Estimates for ideal, clean interfaces

Formula  Functional  Remark  Work of separation W_sep [J/m^2]
Zr (0001) on top of MoN-terminated MoN (11−20)  ML-predicted r²SCAN+rVV10  this method has passed no lab check, and failed one on pairs that react  4.53
Nb4N5 (001)/Ni5Ge3 (110)  ML-predicted r²SCAN+rVV10  -  2.24
PbF2 (110)/CuGaS2 (110)  ML-predicted r²SCAN+rVV10  -  0.52
P63/mmc CrSb(10-10) on I4/m Ti5Se4(110)  ML-predicted r²SCAN+rVV10  -  0.77